Predictions of a model fitted to DFT for possibly hypothetical materials

Calculations on PdAg5Au2 (Cm) with ML-DFT-r2SCAN yield a plasma energy ħω_p of 7.0 eV.

With an ML model of a learned potential, we obtain for a-Se-Ge-Sb-Si (30 at.% Ge, 12 at.% Sb and 10 at.% Si, balance Se) a mass density (ρ) of 4.4 g/cc.

Calculations on a NZP-type SrTi4(PO4)6(10-17) slab with ML-DFT-r2SCAN yield an ionization potential of 7.5 eV.

With ML-r2SCAN, averaged at 300 K, over all directions, we obtain for Rb2Cu2MoWS6 (P-1, triclinic) a mean hole effective mass mh* of 2.5 m0.

Calculations on titanium dissolved at low concentration in fcc platinum with ML-DFT-r2SCAN yield an E_sol relative to the pure solute element of -4.1 eV.

With ML-DFT-r2SCAN, we obtain for Au2WO6 (P2/c, monoclinic) an εs of 11.

Calculations on O vacancy migration in zirconia (ZrO2) (P42/mnm, tetragonal) (ion charge: -2, path: the easiest) with ML-r2SCAN on a learned potential's paths yield an activation energy for migration of 1.1 eV.

With ML-DFT-r2SCAN, we obtain for a-Ti23.5Al17.7O29.4N29.4 (remark: a learned potential made the glass) a static dielectric constant of 23.

Calculations on a BaMnN2(0 1 0) slab (Cmce, orthorhombic) with an ML model of the study of adsorption in HSE06+D4 (starting from r2SCAN's structures) yield an E_ads of CO (HSE06+D4) of -1.1 eV.

Calculations on GaSe(0001) (P63/mmc) grown on cubic SrF2(111) with ML-r2SCAN+rVV10 with HSE06 band edges yield an Ev(GaSe) - Ev(SrF2) of 3.9 eV.

Calculations on RbKBeBr4 (P21/m, monoclinic) with ML-r2SCAN+rVV10 yield a me* of 0.4 m0.

Calculations on C4H3O2N2I (P21, monoclinic) with ML-PBE0 yield an εs of 4.6.

Calculations on the (211) surface of PdCo2 (Fd-3m) with ML-DFT-r2SCAN yield a surface formation energy of 2.1 J/m².

Calculations on the neutral O vacancy in Hf2NbO6 (P21/c, monoclinic) (O-rich) with ML-DFT-r2SCAN yield a formation energy of 6.1 eV.

Calculations on a Sr2Pd3Ga9(0 1 0) slab (C2/c, monoclinic) with ML-RPBE yield a S adsorption energy (RPBE) of -1.4 eV.

With ML-r2SCAN with HSE06's shift, we obtain for a-S-Te-Ge (40 at.% Te and 18 at.% Ge, balance S) (remark: a learned potential made the glass; this method failed a lab check) a predicted Tauc-plot optical bandgap of 1.0 eV.

Calculations on Os(0001) on ZrO2(110) (polar orthorhombic hafnia structure) with ML-r2SCAN+rVV10 with HSE06 band edges yield a φBn of 2.4 eV.

Calculations on the (10-1) surface of Na6Bi2O (C2/m) with ML-DFT-r2SCAN yield a surface formation energy of 0.3 J/m².

With ML-DFT-r2SCAN, we obtain for Ca4TiO5 (R-3m, rhombohedral) (remark: without LO-TO splitting) an ω_max(Γ) of 531 cm⁻¹.

With ML-r2SCAN with hybrid band edges, we obtain for amorphous Mg0.5Ti0.5O1.29N0.14 on monolayer MoS2 (remark: a learned potential made the glass; this method failed a lab check) an Ec(Mg0.5Ti0.5O1.29N0.14) - Ec(MoS2) of 1.8 eV.

Calculations on Ba2HgO2I2 (C2/m, monoclinic) with ML-HSEsol yield an εs of 10.

With ML-DFT-r2SCAN, we obtain for the neutral B vacancy in Zr2BSe (R-3m, rhombohedral) (B-rich) a formation energy of 2.1 eV.

With ML-r2SCAN+D3, we obtain for amorphous Ge12Sb9Se56S23 (remark: a learned potential made the glass) an E_form of -0.1 eV atom⁻¹.

Calculations on In-site Al in indium oxide (In2O3) (Ia-3, cubic) with ML-PBE0 (remark: further charges may be stable) yield a (0/+1) CTL above the VBM of 0.8 eV.